Machine-learning estimates, not calculations

crystal	space group	case	theory	remark	result
GaN	-	phosphorus substitutional on nitrogen adjacent to the chromium interstitial (P_N–Cr_i)	ML-estimated hybrid DFT (HSE06)	-	E_b (isolated defects minus complex) for Fermi level in the middle of the gap 0.41 eV
AlN	-	tin substitutional on aluminum adjacent to a zirconium substitutional on aluminum (Sn_Al–Zr_Al)	ML-estimated hybrid DFT (HSE06)	-	E_b (isolated defects minus complex) for Sn_Al (q = -1) + Zr_Al (q = -1) ⇌ (Sn_Al–Zr_Al) (q = -2) 1.03 eV
theta-Al2O3	C2/m	interstitial Co next to interstitial H	ML-estimated hybrid DFT (HSE06)	shallow levels aren't counted	trap level E_t − E_v (3+/2+) 1.7 eV
diamond (C)	-	nitrogen at a substitutional site adjacent to selenium at a substitutional site (N_C–Se_C)	estimated hybrid DFT (HSE06)	shallow levels aren't counted	trap depth E_c − E_t (1+/0) 1.14 eV
4H-SiC	P6_3mc, no. 186	indium substitutional on carbon adjacent to a tungsten substitutional on silicon (In_C–W_Si)	ML-estimated hybrid DFT (HSE06)	shallow levels aren't counted	trap level E_t − E_v (2+/1+) 0.52 eV
hexagonal La2O3	P-3m1, no. 164	hafnium substitutional on lanthanum adjacent to the nickel interstitial (Hf_La–Ni_i)	ML-predicted hybrid DFT (HSE06)	-	E_b (isolated defects minus complex) for Hf_La (q = -1) + Ni_i (q = 0) ⇌ (Hf_La–Ni_i) (q = -1) 0.74 eV
tetragonal SnO2	P4_2/mnm, no. 136	silicon hopping between interstitial positions, rutile, q = +2	estimated DFT (r2SCAN)	-	migration barrier 1.09 eV
ZnTe	-	arsenic substitutional on zinc adjacent to a tantalum substitutional on zinc (As_Zn–Ta_Zn)	estimated hybrid DFT (HSE06)	-	E_b (isolated defects minus complex) for Fermi level in the middle of the gap 0.59 eV
tetragonal ordered In0.5Ga0.5As	P-4m2, no. 115	chromium hopping between interstitial positions, ordered zinc-blende, q = +2	surrogate hybrid DFT (HSE06)	-	migration barrier 0.68 eV
monoclinic ZrO2	-	phosphorus substitutional on zirconium adjacent to a sulfur substitutional on oxygen (P_Zr–S_O)	ML-predicted hybrid DFT (HSE06)	shallow levels aren't counted	trap level E_t − E_v (3+/1+) 1.85 eV
tetragonal SrTiO3	I4/mcm, no. 140	phosphorus substitutional on oxygen adjacent to the fluorine interstitial (P_O–F_i)	ML-hybrid DFT (HSE06)	-	E_b (isolated defects minus complex) for Fermi level at the host's own trapped hole's level 0.4 eV
2H-WSe2	-	rhenium substitutional on tungsten adjacent to a silicon substitutional on tungsten (Re_W–Si_W)	ML-hybrid DFT (HSE06)	-	E_b (isolated defects minus complex) for Re_W (q = +1) + Si_W (q = -2) ⇌ (Re_W–Si_W) (q = -1) 0.8 eV
orthorhombic YF3	Pnma, no. 62	cobalt hopping between interstitial positions, orthorhombic, q = 0	surrogate DFT (r2SCAN)	-	migration barrier 0.72 eV
zircon (ZrSiO4)	-	aluminum substitutional on silicon adjacent to a rhenium substitutional on zirconium (Al_Si–Re_Zr)	estimated hybrid DFT (HSE06)	shallow levels aren't counted	trap depth E_c − E_t (1-/2-) 0.57 eV
monoclinic HfO2	-	hafnium vacancy adjacent to an oxygen self-interstitial (V_Hf–O_i)	estimated hybrid DFT (HSE06)	-	E_b (isolated defects minus complex) for Fermi level at the conduction band minimum -0.61 eV
Si	-	carbon at a substitutional site adjacent to titanium at a substitutional site (C_Si–Ti_Si)	ML-estimated hybrid DFT (HSE06)	-	E_b (isolated defects minus complex) for C_Si (q = 0) + Ti_Si (q = 0) ⇌ (C_Si–Ti_Si) (q = 0) 0.4 eV